compound; method; remark; mass density (ρ) [g/cm3]
a-AgGa (atomic ratio Ag:Ga = 94:6); ML-r²SCAN+rVV10; a learned potential made the glass; 8.44
melt-quenched amorphous GeSeS (atomic ratio Ge:Se:S = 12:7:81); ML-r²SCAN+rVV10; a learned potential made the glass; 2.41
melt-quenched amorphous Si–Nb–La–O (13 at.% Si, 10.3 at.% Nb, 10 at.% La and 66.7 at.% O); ML-r²SCAN+rVV10; a learned potential made the glass; 4.40
melt-quenched amorphous BiTeSeS (atomic ratio Bi:Te:Se:S = 37:14:14:35); ML-r²SCAN+rVV10; a learned potential made the glass; 5.82
melt-quenched amorphous Zr–La–O (27.3 at.% Zr, 7.3 at.% La and 65.5 at.% O); ML-r²SCAN+rVV10; a learned potential made the glass; 5.67
melt-quenched amorphous Si–Zr–In–O (20 at.% Si, 10.5 at.% Zr, 3.4 at.% In and 66.1 at.% O); ML-r²SCAN+rVV10; a learned potential made the glass; 3.53
melt-quenched amorphous GeAsTe (atomic ratio Ge:As:Te = 11:60:29); ML-r²SCAN+rVV10; a learned potential made the glass; 5.11
amorphous N75La15Hf10 oxide; ML-r²SCAN+rVV10; a learned potential made the glass; 4.38
amorphous La65Si35 oxynitride with 47% N; ML-r²SCAN+rVV10; a learned potential made the glass; 5.48
melt-quenched amorphous Pb–Y–O (40.4 at.% Pb, 7.7 at.% Y and 51.9 at.% O); ML-r²SCAN+rVV10; a learned potential made the glass; 7.65
a-NiIrW (atomic ratio Ni:Ir:W = 64:19:17); ML-DFT (r2SCAN); a learned potential made the glass; 14.26
melt-quenched amorphous InSeS (atomic ratio In:Se:S = 46:49:5); ML-r²SCAN+rVV10; a learned potential made the glass; 5.68
melt-quenched amorphous Hf–Lu–Si–O (21.8 at.% Hf, 7.6 at.% Lu, 5.2 at.% Si and 65.4 at.% O); ML-r²SCAN+rVV10; a learned potential made the glass; 8.37
melt-quenched amorphous Si–W–P–O (21.8 at.% Si, 6.8 at.% W, 2.2 at.% P and 69.3 at.% O); ML-r²SCAN+rVV10; a learned potential made the glass; 3.17
melt-quenched amorphous Ga–Al–Ge–O (27 at.% Ga, 11.1 at.% Al, 1.6 at.% Ge and 60.3 at.% O); ML-r²SCAN+rVV10; a learned potential made the glass; 4.68
melt-quenched amorphous GeTeSe (atomic ratio Ge:Te:Se = 20:12:68); ML-r²SCAN+rVV10; a learned potential made the glass; 4.39
melt-quenched amorphous Si–Y–Al–B–O–N (20.7 at.% Si, 8.8 at.% Y, 5 at.% Al, 3.8 at.% B, 49.3 at.% O and 12.3 at.% N); ML-r²SCAN+rVV10; a learned potential made the glass; 3.26
melt-quenched amorphous Ge–Pb–Nb–O (19.3 at.% Ge, 10.4 at.% Pb, 6.1 at.% Nb and 64.2 at.% O); ML-r²SCAN+rVV10; a learned potential made the glass; 5.43
melt-quenched amorphous AlTeSe (atomic ratio Al:Te:Se = 15:68:17); ML-r²SCAN+rVV10; a learned potential made the glass; 5.16
melt-quenched amorphous Pb–Al–O (44.5 at.% Pb, 4.4 at.% Al and 51.1 at.% O); ML-r²SCAN+rVV10; a learned potential made the glass; 7.78
melt-quenched amorphous Ti–Si–Nb–O (19.1 at.% Ti, 7.1 at.% Si, 6.1 at.% Nb and 67.7 at.% O); ML-r²SCAN+rVV10; a learned potential made the glass; 3.63
amorphous Mo87Te13 oxide; ML-r²SCAN+rVV10; a learned potential made the glass; 4.81
melt-quenched amorphous Hf–Ge–Zn–O (25.8 at.% Hf, 5.5 at.% Ge, 3.1 at.% Zn and 65.6 at.% O); ML-r²SCAN+rVV10; a learned potential made the glass; 8.43
melt-quenched amorphous Ta–Ti–Pb–Si–O (16.6 at.% Ta, 8.5 at.% Ti, 5.9 at.% Pb, 1.6 at.% Si and 67.5 at.% O); ML-r²SCAN+rVV10; a learned potential made the glass; 6.77